Rough figures, taken from calculations and perturbed at random

[approximate HSE06] 4H-silicon carbide, C_Si–O_i pair (remark: C_Si–O_i can rearrange into a lower defect): association energy (energy cost of separating the pair) for C_Si⁰ + O_i⁰ ⇌ (C_Si–O_i)⁰ = 1.04 eV
[approximate HSE06] zinc-blende indium phosphide, Cd_In–P_In pair: association energy (energy cost of separating the pair) for neutral defects = 1.18 eV
[approximate HSE06] orthorhombic HfO2 (hafnia) [Pca21, No. 29], Si_Hf–O_i pair (remark: the host may rearrange around O_i(+2)): association energy (energy cost of separating the pair) for Fermi level at the host's own trapped hole's level = 0.72 eV
[approximate HSE06] wurtzite zinc oxide [P63mc, No. 186], Ag_Zn–Al_Zn pair: association energy (energy cost of separating the pair) for EF at midgap = 0.52 eV